Output of a DFT surrogate for known or invented materials (not first-principles results):

Formula  Theory  Remark  n-type barrier height [eV]
WSi2(110)–BiOI monolayer interface  ML-r²SCAN+rVV10 with HSE06 band edges  this method failed a lab check  -0.58
monolayer GeS on Td-WTe2  ML-r²SCAN+rVV10 with HSE06 band edges  this method failed a lab check  1.58
ZrSiS–GeSe monolayer interface  ML-r²SCAN+rVV10 with HSE06 band edges  this method failed a lab check  1.45
PtTe–HfS2 monolayer interface  ML-r²SCAN+rVV10 with HSE06 band edges  this method failed a lab check  0.28
Ti(10-11)–MoS2 monolayer interface  ML-r²SCAN+rVV10 with HSE06 band edges  this method failed a lab check  1.01
Pb(110)–MoSSe monolayer (S side down) interface  ML-r²SCAN+rVV10 with HSE06 band edges  this method failed a lab check  0.22
Pt3Sn(111)–Bi2Te3 monolayer interface  ML-r²SCAN+rVV10 with HSE06 band edges  this method failed a lab check  -0.49
monolayer MoSe2 on Ag(110)  ML-r²SCAN+rVV10 with HSE06 band edges  this method failed a lab check  0.44